## cubic Mg₂Si(111) on orthorhombic Ag₂SeO₄(011)
ML-r2SCAN+rVV10 results
interfacial dipole shift: -1.88 eV

## orthorhombic AlO₂H(100) on cubic SrMnO₃(100)
ML-r2SCAN+rVV10 results
interfacial dipole shift: -0.80 eV